Estimates, from a fitted model

# ML-estimated band-gap energy [eV]; ML-estimated highest phonon frequency [cm⁻¹]; ML-estimated characteristic Debye temperature [K]
Sn$_{0.3}$Ca$_{0.7}$O 3.06 555 398
CsPSe$_{3}$ 2.13 460 121
In$_{0.06}$Ga$_{0.94}$P 2.24 377 429
Sr3Zr3Ni2O11 3.46 776 481
K2Li2Nd4Ta2O13 (C2/c) 4.64 761 377
Gd$_{4}$Si(SeO)$_{4}$ 1.99 731 279
Tl$_{2}$SeI$_{6}$ 1.22 179 104
Eu$_{2}$SiTe$_{4}$ (#11) 1.24 318 159
Rb$_{2}$HfF$_{2}$(SeO$_{3}$)$_{2}$ (#64) 4.86 859 250
Ag$_{2}$Al$_{1.6}$Ga$_{0.4}$Te$_{3}$S 2.13 402 195
CsCu$_{2}$TaS$_{4}$ 2.73 435 194
Fe$_{0.9}$In$_{0.1}$B$_{2}$O$_{4}$ 3.51 1276 731
Cs2Hg6Se7 1.10 203 129
CsGa$_{12}$Cl$_{25}$ 4.81 411 157
CsPr$_{2}$Ag$_{2.7}$Cu$_{0.3}$Te$_{5}$ 1.16 174 162
ZnFe2S4 0.71 369 344